Learned estimates of DFT results for real and hypothetical materials (not first-principles results).

crystal & symmetry & case & method & energy to exchange two nearby atoms [eV] \\
\hline
La$_2$SbO$_5$ & No. 71 & one lanthanum and one antimony atom with their lattice sites swapped, charge: 0 & ML-r2SCAN meta-GGA & 0.76 \\
V3Mo2Tc3 & Pmmm & V and Mo on each other's sites, charge: 0 & ML-r2SCAN meta-GGA & -0.05 \\
SnMgP$_2$ & No. 33 & one magnesium and one tin atom with their lattice sites swapped, charge: 0 & ML-r2SCAN meta-GGA & 1.17 \\
W$_3$Si & No. 223 & one silicon and one tungsten atom with their lattice sites swapped, charge: 0 & ML-r2SCAN meta-GGA & 2.91 \\
Cu$_3$PdMg$_4$ & No. 123 & one copper and one palladium atom with their lattice sites swapped, charge: 0 & ML-r2SCAN meta-GGA & 0.03 \\
Na$_2$CaF$_8$ & No. 62 & one sodium and one calcium atom with their lattice sites swapped, charge: 0 & ML-r2SCAN meta-GGA & 0.58 \\
Ti$_{33}$GeSi$_{14}$ & No. 22 & one germanium and one silicon atom with their lattice sites swapped, charge: 0 & ML-r2SCAN meta-GGA & -0.10 \\
Si$_2$Te & No. 139 & one silicon and one tellurium atom with their lattice sites swapped, charge: 0 & ML-r2SCAN meta-GGA & 1.77 \\
RhGe$_2$ & No. 62 & one rhodium and one germanium atom with their lattice sites swapped, charge: 0 & ML-r2SCAN meta-GGA & 2.41 \\
NbPt$_2$Se$_6$ & No. 12 & one platinum and one niobium atom with their lattice sites swapped, charge: 0 & ML-r²SCAN+rVV10 & 1.22 \\
gallium(III) arsenate & No. 152 & one arsenic and one gallium atom with their lattice sites swapped, charge: 0 & ML-r2SCAN meta-GGA & 3.14 \\
NiRu4P3 & P63mc & P and Ru on each other's sites, charge: 0 & ML-r2SCAN meta-GGA & 3.92 \\